These calculated values have been blurred a little, so none is exact.

In the case of Al-vacancy-assisted migration of Al-site Mg in corundum Al2O3 (net charge -4) (remark: 1 of the search's elastic bands or relaxations gave no result, which could hide a lower path; The guest and the vacancy have formal charges of one sign, so they may repel, and be kept together only by the definition), the max. ETS over solute jumps from approximate hybrid DFT (HSE06) is about 2.2 eV.
The table lists the approximate DFT (r2SCAN) max. ETS over solute jumps for Rh-vacancy-assisted migration of Rh-site Ta in fcc Rh as 1.57 eV.
For a system consisting of Ta-vacancy-assisted migration of Ta-site Cr in rock-salt TaC (remark: The lowest form has the vacancy as far from the guest as the definition allows, so they may repel, and be kept together only by the definition), the approximate DFT (r2SCAN) max. ETS over solute jumps is 3.29 eV.
Checked the approximate hybrid DFT (HSE06) max. ETS over solute jumps for Zn-vacancy-assisted migration of Zn-site Ca in wurtzite ZnO (doubly negative) and got about 0.59 eV.
Note that the approximate hybrid DFT (HSE06) max. ETS over solute jumps for Zn-vacancy-assisted migration of Zn-site Ni in zinc-blende ZnS (doubly negative, unpaired electrons: 2) is 0.89 eV.
Result for Au-vacancy-assisted migration of Au-site Sn in fcc Au, approximate DFT (r2SCAN) level, max. ETS over solute jumps: about 0.2 eV.
The entry for Ni-vacancy-assisted migration of Ni-site Cu in fluorite-type NiSi2 (remark: In r2SCAN the search met a form with two or more host atoms on other elements' sites, 2.9 eV under the path's top) records the approximate DFT (r2SCAN) max. ETS over solute jumps as 2.46 eV.
Turning to Pd migration by the vacancy mechanism in Rh (Fm-3m, fcc, on Rh's site, paired with a vacancy of Rh), the approximate DFT (r2SCAN) max. ETS over solute jumps amounts to about 1.81 eV.
In the approximate DFT (r2SCAN) description of Cd-vacancy-assisted migration of Cd-site Mg in zinc-blende CdTe (doubly negative), the max. ETS over solute jumps is 0.89 eV.
The approximate DFT (r2SCAN) functional places the max. ETS over solute jumps for Nb migration by the vacancy mechanism in W (Im-3m, bcc, on W's site, paired with a vacancy of W) at about 1.0 eV.
Next is Se migration by the vacancy mechanism in ZnTe (F-43m, zinc-blende, on Te's site, paired with a vacancy of Te, charge 0), where approximate DFT (r2SCAN) puts the max. ETS over solute jumps at about 1.48 eV.
System: As-vacancy-assisted migration of As-site S in zinc-blende AlAs (doubly positive) (remark: The guest and the vacancy have formal charges of one sign, so they may repel, and be kept together only by the definition); functional: approximate DFT (r2SCAN); max. ETS over solute jumps: 1.65 eV.
The entry for Al migration by the vacancy mechanism in Nb (Im-3m, bcc, on Nb's site, paired with a vacancy of Nb) records the approximate DFT (r2SCAN) max. ETS over solute jumps as about 1.1 eV.
